# Values estimated by a neural network for known or invented materials (not calculations)

formula, system, functional, solution energy relative to the elemental solute [eV]
molybdenum, dilute-limit Mg incorporation, ML-r2SCAN, 0.8
palladium, dilute-limit Sr incorporation, ML-r2SCAN, -0.6
fcc indium, dilute-limit Sc incorporation, ML-r2SCAN, -0.9